Please note that all values here are machine-learned estimates of the indicated method's results, not actual calculations or measurements. Some random noise has been added.

The entry for a complex of one vacancy and two P on adjoining lattice sites in Ge (Fd-3m) after capturing an interstitial vanadium atom records the surrogate HSE06 sequential binding energy (energy with which the preformed neutral cluster holds one further neutral interstitial) as 3.80 eV.
The neutral-state binding energy obtained with surrogate HSE06 for Y substituting for Ge adjacent to an interstitial Pd atom in SiGe (F-43m) is 2.34 eV.
When Hf at a site normally held by Ge as a nearest neighbour of the Ni interstitial in SiGe, ordered as zinc blende (the real alloy is random) (remark: all defects neutral) is treated with surrogate HSE06, the defect-defect binding energy is 1.1 eV.
For the first-neighbour pair formed by O on a host lattice site and a single Cd atom replacing Si in silicon, surrogate HSE06 gives the defect binding energy (pair and separate parts all uncharged, positive means bound) as about 2.28 eV.
When the C_Ge substitutional defect located at the Ge(111)/Y boundary (remark: an idealized interface) is treated with surrogate r2SCAN, the segregation energy (energy change on moving the dopant from inside the semiconductor to its most stable interface site) is -0.85 eV.
The predicted interstitial detachment energy (cost of moving the added interstitial far from the cluster, all species neutral) for a complex of one vacancy and two Zn on adjoining lattice sites in Si (Fd-3m) after capturing the Zr interstitial, using surrogate HSE06, is about 3.0 eV.
Checked the surrogate r2SCAN energy of segregation (dopant at the optimal interface site minus dopant in the semiconductor) for an interface between Y3Si5 (AlB2 type with ordered vacancies) and Ge(110) containing interstitial Cr (remark: an idealized interface) and got -2.6 eV.
Within the surrogate HSE06 approximation, the neutral-pair binding energy (positive when the pair is more stable than its separate neutral parts) for a single Ag interstitial paired with Ga occupying one Si site at nearest-neighbour distance in SiGe (F-43m) takes the value 1.45 eV.
The entry for germanium with a single N atom replacing Ge sitting right next to an extra Ru atom between lattice sites (remark: all defects neutral) records the surrogate HSE06 binding energy as 1.6 eV.
